Learned estimates of DFT results for known or invented materials (not simulated directly)

[ML-r2SCAN+SOC] Ba2SnZrO6 (space group Fm-3m): valence spin splitting = 0.00 meV
[ML-r2SCAN+SOC] orthorhombic Ag4BrClF2 (space group #59): valence spin splitting = 0.00 meV
[ML-r2SCAN+SOC] monoclinic Sr3AlAs5H2O18 (space group #15): valence spin splitting = 0.00 meV
[ML-r2SCAN+SOC] monoclinic Sr2ZnSbP (space group #11): valence spin splitting = 0.00 meV
[ML-r2SCAN+SOC] rhombohedral TlLa7GaAl7O24 (space group #146): valence spin splitting = 2.21 meV
[ML-r2SCAN+SOC] Hg4Te3Se3 (space group C2): valence spin splitting = 44.34 meV
[ML-r2SCAN+SOC] BaYAgO3 (space group Cmcm): valence spin splitting = 0.00 meV
[ML-r2SCAN+SOC] monoclinic Cd3Ga2S6 (space group #5): valence spin splitting = 0.19 meV